{"compound": "PbTe(100) [Fm-3m]/Cu2O(111) [Pn-3m]", "method": "ML-r²SCAN+rVV10 with HSE06 band edges", "valence-band edge of PbTe above that of Cu2O [eV]": 0.19}
{"compound": "V8Al2P", "space_group": "Cm", "method": "ML-r²SCAN", "predicted bandgap energy [eV]": 0.00}
{"compound": "KHf2N3", "space_group": "P-3m1", "system": "(0001) surface", "method": "ML-GGA-PBEsol", "E_vac − E_VBM [eV]": 1.21}
{"compound": "Ni2Mn3O8", "space_group": "C2/m", "system": "(110) surface, from the bulk band edges", "method": "ML-r²SCAN+U", "E_vac − E_VBM [eV]": 6.94}
{"compound": "glassy Ga2O3-SiO2 (molar ratio 39.9:60.1)", "method": "ML-r²SCAN", "remark": "a learned potential made the glass", "dielectric constant κ (static)": 7.23}
{"compound": "RhIr8Lu", "space_group": "Cmmm", "system": "(100) surface", "method": "ML-RPBE", "RPBE adsorption energy of O [eV]": 0.00}
{"compound": "amorphous Ni57Fe24B19", "method": "ML-r²SCAN", "remark": "a learned potential made the glass; the modulus is about 15% above a fully relaxed glass's", "modulus of elasticity [GPa]": 142}
{"compound": "glassy Zn0.84Nb0.16O0.67N0.38", "method": "ML-r²SCAN+rVV10", "remark": "a learned potential made the glass", "E_form [eV/atom]": -1.32}
{"compound": "CaSnO3(001) [Pnma] covered by Ag2F(01-11) [P-3m1], lattice match 4", "method": "ML-r²SCAN+rVV10", "remark": "this method failed a lab check", "ideal work of separation [J/m^2]": 1.33}
{"compound": "FeSc2GeO6", "space_group": "P1", "method": "ML-HSE", "predicted bandgap energy [eV]": 3.19}
{"compound": "YAlSe2S", "space_group": "Pnma", "system": "tantalum dopant on an aluminum site", "method": "ML-DD-RSH-CAM", "remark": "further charges may be stable", "(+1/0) defect level above the top of the valence band [eV]": 1.44}
{"compound": "titania (TiO2)", "space_group": "C2/m", "system": "aluminum dopant on a titanium site", "method": "ML-r²SCAN with HSE06 band edges", "remark": "further charges may be stable", "acceptor ionization energy (0/-1) [eV]": 1.20}